These calculated values have been blurred a little, so none is exact

Crystal; Symmetry; Case; Method; Remark; Result
wurtzite GaN; P6_3mc, No. 186; point defect Mn_Ga; approximate DFT-HSE06; -; (2+/+) defect level below the bottom of the conduction band 2.59 eV
diamond cubic Si; Fd-3m, No. 227; (As_Si–As_Si) defect complex; approximate DFT-HSE06; -; (+/0) defect level below the bottom of the conduction band 0.17 eV
α-Al2O3; R-3c; Ga on Al's site next to a vacancy of Al; approximate DFT-HSE06; "Ga_Al–v_Al(+1) can rearrange into a lower defect; Ga_Al–v_Al can rearrange into a lower defect"; (+/0) defect level below the bottom of the conduction band 6.5 eV
bixbyite In2O3; Ia-3; N on O's site next to Zn on In's site; approximate DFT-HSE06; -; (3+/2+) defect level below the bottom of the conduction band 1.29 eV
BN; F-43m, No. 216; (Mg_B–Mg_B) defect complex; approximate DFT-HSE06; -; (−/2−) defect level below the bottom of the conduction band 4.24 eV
3C-GaP; -; (V_P–O_P) defect complex; approximate DFT-HSE06; "O_P–v_P(-1) can rearrange into a lower defect; the host may rearrange around O_P–v_P(-1); O_P–v_P(-2) can rearrange into a lower defect; O_P–v_P can rearrange into a lower defect"; (−/2−) defect level below the bottom of the conduction band -0.13 eV